Estimates, from a fitted model

# ML-estimated band gap [eV]; ML-estimated formation enthalpy [eV/atom]; ML-estimated polycrystalline bulk modulus [gigapascals]; ML-estimated high-frequency permittivity; ML-estimated Young's modulus [gigapascals]
Sr<sub>3</sub>WO<sub>5</sub>Cl<sub>2</sub>: 4.29 -2.91 51 3.16 65
Mg<sub>0.79</sub>Mn<sub>0.21</sub>GeS<sub>2</sub>: 1.86 -0.91 56 8.3 77
SrGa0.8Al0.2PO: 2.30 -1.87 76 5.9 110
SrCaCo<sub>1.5</sub>Zn<sub>0.5</sub>O<sub>4</sub>: 2.25 -2.28 109 4.05 130
ErCdCuS<sub>3</sub>: 2.31 -1.30 65 6.3 71
BAs<sub>2</sub>H<sub>5</sub>CO: 3.66 -0.39 11.2 3.51 17
SmSbO4: 4.13 -2.66 157 3.89 170
Sr<sub>3</sub>Ga<sub>2</sub>P<sub>4</sub>: 1.61 -1.00 53 8.2 79